# Machine-learning estimates for real and hypothetical materials (not simulated directly)

According to ML-r2SCAN+U+rVV10 and HSE06, KFeBr4 in #52 has a static dielectric constant ε<sub>0</sub> of 5.50.
At the ML-r2SCAN level, Mg3SeS2 in Fd-3 shows a static dielectric constant ε<sub>0</sub> of 12.3.